## orthorhombic Mn2GaO5 (Pbam, #55)
ML-HSE06 results
saturation magnetisation μ_0M_s: 0.001 T